# Approximate values from a learned model for materials that may not exist (not first-principles results)

When Mo3 O16 P4 in P2₁/c, no. 14 is calculated with ML-r2SCAN+U and HSE06, the static dielectric constant is 8.
When O4 Po1 Ra2 in I4/mmm, no. 139 is calculated with ML-r2SCAN+D4, the static dielectric constant is 70.
We ran ML-r2SCANh on double perovskite Ca₂ScTaO₆ and found that its static dielectric constant is 30.
We ran ML-r2SCAN and r2SCAN+rVV10 on Mg2 S5 Tl2 in P3̄m1, no. 164 and found that its static dielectric constant is 15.